Estimates, from a fitted model

For each compound: ML-estimated band gap [eV]; ML-estimated ΔH_f [eV/atom]; ML-estimated highest zone-centre phonon frequency [wavenumbers]
CeCr3S6 = 0.81 -1.28 380
Cr2GeTe3 = 0.32 -0.30 268
HoH5S2O8 = 6.81 -1.63 2676
Ce3WO7 = 1.96 -3.38 748
BaCdGeSe4 (Ama2) = 2.57 -1.07 293
K2Mg6Se7 = 3.39 -1.49 314
Bi2S4Ge2O = 1.40 -0.58 563
antimony monoiodide = 0.94 -0.20 152
GaP0.9Sb0.1 = 1.95 -0.47 378
bismuth tin oxide (Fd-3m) = 2.84 -1.66 732
Ag2CdSnS4 = 1.82 -0.43 347
BiSb0.25P0.75TeSe2 = 0.61 -0.20 361
Cu0.675Ga0.248In0.372Sn0.365S2 = 1.44 -0.60 386
Y0.24Al0.76N = 4.39 -1.64 805
Ca3Ge5Te11Bi2 = 0.64 -0.60 207
Al0.7Ga0.3CuS2 = 3.00 -0.92 456